Estimated by a model fitted to DFT

I41md TaAs(001) on Pnma NiSi(001) by ML-estimated r²SCAN+rVV10 → work per unit area to separate the interface into two free surfaces 4.47 J m-2
Imm2 Cu2GeTe3(010) on P63/mmc Be(10-11) by ML-estimated r²SCAN+rVV10 → work per unit area to separate the interface into two free surfaces 1.17 J m-2
cubic ZnTe(111)A grown on trigonal Se(10-10) by ML-estimated r²SCAN+rVV10 → work per unit area to separate the interface into two free surfaces 0.27 J m-2
PtCoO2(01−12) (delafossite structure) with a Zn(0001) overlayer by ML-estimated r²SCAN+rVV10 (remark: this method has passed no lab check, and failed one on pairs that react) → reversible work per unit area to separate the interface into two free surfaces 1.49 J m-2
cubic Nb3Ge(100) grown on face-centered cubic Th(110) by ML-estimated r²SCAN+rVV10 → work per unit area to separate the interface into two free surfaces 3.34 J m-2
Pnma NiGe(001) on P42/mnm MoO2(001) by ML-estimated r²SCAN+rVV10 → work per unit area to separate the interface into two free surfaces 1.45 J m-2
cubic YPt3(100) grown on hexagonal MoP(0001) by ML-estimated r²SCAN+rVV10 → work per unit area to separate the interface into two free surfaces 5.24 J m-2
Fm-3m Ca(100) on Fm-3m Co(100) by ML-estimated r²SCAN+rVV10 → work per unit area to separate the interface into two free surfaces 2.47 J m-2